formula & symmetry & system & functional & result \\
\hline
Mg$_2$AlZn$_6$Ir$_5$S$_{18}$O$_4$ & P2$_1$/m, #11 & absolute temperature 300 K & ML-r2SCAN & lattice thermal conductivity without isotope scattering 5.7 W m⁻¹ K⁻¹ \\
Ba$_3$Cu$_6$Ge$_3$Te$_2$Se$_6$O$_4$ & C2/c, #15 & absolute temperature 300 K & ML-r2SCAN & lattice thermal conductivity without isotope scattering 0.72 W m⁻¹ K⁻¹ \\
Mg4CdTe5 & R3m & - & ML-r²SCAN+rVV10 & average lattice thermal conductivity κ$_L$ at 300 K without isotope scattering (Boltzmann transport equation, r2SCAN) 6.6 W m⁻¹ K⁻¹ \\
TlCd2AuS4 & I4/m & temperature: 300 & ML-r²SCAN+rVV10 & average lattice thermal conductivity κ$_L$ at 300 K without isotope scattering (Boltzmann transport equation, r2SCAN) 0.69 W m⁻¹ K⁻¹ \\
AgTa$_2$F$_{11}$ & Ibam, #72 & absolute temperature 300 K & ML-r2SCAN & lattice thermal conductivity without isotope scattering 0.64 W m⁻¹ K⁻¹ \\
ScGa11Al4P16 & I-42m & temperature: 300 & ML-r²SCAN+D4 & average lattice thermal conductivity κ$_L$ at 300 K without isotope scattering (Boltzmann transport equation, r2SCAN) 39 W m⁻¹ K⁻¹ \\
AgMnGaTe$_3$ & Cm, #8 & temperature: 300 & ML-r2SCAN & average lattice thermal conductivity κ$_L$ at 300 K without isotope scattering (Boltzmann transport equation, r2SCAN) 2.11 W m⁻¹ K⁻¹ \\
BaLu2Hf4S12 & C2/m & at 300 K & ML-r2SCAN & lattice thermal conductivity without isotope scattering 2.55 W m⁻¹ K⁻¹ \\
Li$_2$CdSnSeS$_3$ & Cm, #8 & - & ML-r2SCAN & average lattice thermal conductivity κ$_L$ at 300 K without isotope scattering (Boltzmann transport equation, r2SCAN) 5.4 W m⁻¹ K⁻¹ \\
CdSiP2 & C2 & - & ML-r²SCAN+rVV10 & average lattice thermal conductivity κ$_L$ at 300 K without isotope scattering (Boltzmann transport equation, r2SCAN) 11.6 W m⁻¹ K⁻¹ \\
Dy$_4$Al$_{12}$P$_6$O$_{39}$ & P$\bar{1}$, #2 & temperature: 300 & ML-r²SCAN+D4 & average lattice thermal conductivity κ$_L$ at 300 K without isotope scattering (Boltzmann transport equation, r2SCAN) 6.4 W m⁻¹ K⁻¹ \\
Cs$_2$Al$_2$Sb$_2$O & Fmm2, #42 & absolute temperature 300 K & ML-r²SCAN+rVV10 & lattice thermal conductivity without isotope scattering 2.25 W m⁻¹ K⁻¹ \\